These calculated values have been blurred a little, so none is exact

formula & system & method & acceptor level (0/-1) above E$_{v}$ [eV] \\
\hline
hexagonal GaN & defect pair of an In-on-Ga substitution and a Zn-on-Ga substitution & approximate DFT-HSE06 & 0.45 \\